Estimates, from a fitted model

Columns: ML-estimated band gap [electron volts]; ML-estimated average volume per atom [Å³]; ML-estimated rigidity [gigapascals]; ML-estimated Young's modulus [gigapascals]
BaScCuS2.8Se0.2 is 2.0, 21.4, 37.4, 93
Zn0.97Rb0.03S (P63mc) is 3.6, 20.1, 31.2, 83
HfS1.97Te0.03 is 1.8, 22.5, 27.1, 65
CaBiSe2F is 0.79, 23.6, 23.8, 62
BBaGa2NaS6 is 3.5, 22.9, 17.5, 45.5
GaAs0.73P0.27 is 1.7, 21.9, 48.8, 119
Hg0.2Mg1.8SnSe4 (Pnma) is 1.7, 25.4, 20.9, 54
Ba2Zn0.2B1.7Al0.3S5.2 is 3.4, 23.9, 17.8, 45.3
K3.92Cs0.08ZnP2 is 1.6, 34.8, 8.3, 21.2
LaMnPO4 is 4.0, 13.02, 52, 125
Cu8SnGeSe7 is 1.1, 19.69, 21.4, 56
Cs3BaScTe4 is 2.5, 45.3, 7.6, 19.8
CuZn0.97Mg0.03O2 is 1.9, 10.94, 41.6, 113
SnO0.52Se1.48 is 1.4, 23.7, 19.2, 46.8
SrSbIO2 is 3.2, 22.4, 19.9, 49.9
K3PW3O13 is 3.4, 14.84, 26.3, 69
KSc3BeN4 is 2.4, 13.09, 71, 184
KNdZn2I2O3 is 4.5, 23.9, 17.1, 43.6
ZnGa1.9Co0.1SiS6 is 3.2, 21.1, 25.3, 66
NaInS0.24Se1.76 is 2.5, 24.1, 20.0, 51
Nd2Gd2Mn2GeSe10 is 1.5, 24.3, 27.0, 68
KCaSb is 1.4, 36.6, 14.1, 34.7
N18H10S1.99O0.01 is 4.2, 10.53, 5.4, 13.9
LiK2Sb is 1.3, 34.3, 9.1, 22.5
Cs2Pd0.96Pt0.04Br6 is 1.6, 33.3, 6.1, 15.6
Sn0.93B0.07O2 is 3.9, 11.66, 94, 245
BaTa2Sb2O11 (Cm) is 3.6, 14.29, 62, 155
Na2HfTeO6 is 3.6, 11.85, 89, 215
CdInPO is 1.3, 20.3, 28.9, 76
Ti0.84Ta0.16S2 (P-3m1) is 0.53, 19.22, 29.2, 70
La0.1Ce0.9Mg3P3 is 0.9, 21.9, 37.7, 94
AgP3H2O9 is 4.4, 12.31, 15.1, 37.9